rhombohedral FrGdGeBr3Cl3 [#160] by ML-r2SCAN+rVV10 and r2SCAN => average ħω_LO 20 meV
trigonal BaSbAsO6 [#149] by ML-r²SCAN => average ħω_LO 53 meV
trigonal Gd2In4O9 [#165] by ML-r²SCAN => average ħω_LO 66 meV
triclinic In5Cr11O24 [#1] by ML-r²SCAN => average ħω_LO 66 meV